At the ML-r²SCAN level, non-crystalline SnMgZnSrOx (Sn:Mg:Zn:Sr = 71:11:10:8) (remark: a learned potential made the glass) shows an ε(0) of 14.
According to ML-r²SCAN, non-crystalline Ge–Sb–S (20 at.% Ge, 43 at.% Sb and 37 at.% S) (remark: a learned potential made the glass) has an ε(0) of 25.
According to ML-r²SCAN, amorphous Ge17Se52Te31 (remark: a learned potential made the glass) has an ε(0) of 14.
According to ML-r²SCAN, amorphous Sb9Pb13Se46S32 (remark: a learned potential made the glass) has an ε(0) of 16.
According to ML-r²SCAN, non-crystalline GeSnAlBiOx (Ge:Sn:Al:Bi = 45:21:20:14) (remark: a learned potential made the glass) has an ε(0) of 11.
At the ML-r²SCAN level, non-crystalline Si-Al-O-N (cation ratio Si:Al = 71:29, N/(N+O) = 0.5) (remark: a learned potential made the glass) shows an ε(0) of 7.4.
At the ML-r²SCAN level, non-crystalline SiAlSrOx (Si:Al:Sr = 56:35:9) (remark: a learned potential made the glass) shows an ε(0) of 5.8.
At the ML-r²SCAN level, non-crystalline TaHfOx (Ta:Hf = 87:13) (remark: a learned potential made the glass) shows an ε(0) of 19.
According to ML-r²SCAN, non-crystalline TiAlOx (Ti:Al = 92:8) (remark: a learned potential made the glass) has an ε(0) of 30.
At the ML-r²SCAN level, non-crystalline SiAlTeOx (Si:Al:Te = 73:16:11) (remark: a learned potential made the glass) shows an ε(0) of 4.9.
According to ML-r²SCAN, amorphous In62Al28Si10 oxide (remark: a learned potential made the glass) has an ε(0) of 13.
At the ML-r²SCAN level, non-crystalline silicon zirconium oxide (Si₀.₉₆Zr₀.₀₄O₂) (remark: a learned potential made the glass) shows an ε(0) of 4.0.